Within ML-DFT (r2SCAN), the (10-1) surface of RaMgScUTe2S3 (P-1) (from the bulk band edges) is found to have an ionization energy of 3.55 eV.

Within an ML model of a dielectric-dependent hybrid + spin-orbit coupling, the interface of PbSn₀.₅Ti₀.₅O₃ with SrTiO₃ on a (001) AgNbO₃ substrate (remark: this method failed a lab check) is found to have a VBO (PbSn₀.₅Ti₀.₅O₃ relative to SrTiO₃) of 0.57 eV.

Within ML-r2SCAN+rVV10, C19At15AsO2 (P-1) is found to have an effective mass of electrons of 1.11 m₀.

Mg₃Sn₄Rh₁₈F₈ (I4̄) was studied in ML-DFT (r2SCAN), where its ρ(300 K) equals 99 μΩ cm.

Within ML-DFT (r2SCAN), SrIr₅RhSO₅(001) (P2/m) is found to have an electron work function of 2.83 eV.

Mn3Pt7Au2 (C2221) was studied in ML-DFT (r2SCAN), where its ħω_p equals 3.73 eV.

Co₁₃Ni₂ (P1̄) was studied in ML-DFT (r2SCAN), where its predicted Eg equals 0.00 eV.

Sr₄Ta₃Ga₄N₃O₁₃ (Pmn2₁) was studied in ML-hybrid DFT (HSE06), where its high-frequency relative permittivity equals 3.99.

The (100) surface of Sr2Y2Si4S13 (P4mm) was studied in ML-r2SCAN+rVV10, where its surface energy equals 0.58 J m-2.

Within ML-r2SCAN with HSE06 band edges, Pt deposited on F-terminated diamond(100) (remark: this method failed a lab check) is found to have an electron injection barrier of 2.35 eV.

MnFeBi₃IrO₁₂ (P6̄2m) was studied in ML-r2SCAN+U (remark: without LO-TO splitting), where its ω_max(Γ) equals 693 cm-1.

Within ML-r2SCAN with HSE06 band edges, an O interstitial in MgZr₂O₅ (Cmcm) (remark: further charges may be stable) is found to have a (0/-1) CTL above the VBM of 2.81 eV.

Within ML-r2SCAN+rVV10 with HSE06 band edges, LaCuOS(001) (P4/nmm)/ZrSiO₄(100) (I4₁/amd) is found to have a VBO (LaCuOS relative to ZrSiO₄) of 4.19 eV.

Rb₄MnAs₂S₈(100) (P1̄) (from the bulk band edges) was studied in ML-r2SCAN+rVV10, where its ionization energy equals 4.37 eV.

Th₆Mg₃In₂Ga₂O₅ (P2₁2₁2₁) was studied in ML-r2SCAN, from the Fermi surface, where its directionally averaged Drude plasma energy equals 1.82 eV.

Within ML-r2SCAN+rVV10, amorphous Ti74Ba19Ni7 oxide (remark: a learned potential made the glass) is found to have a formation energy E_f of -3.29 eV per atom.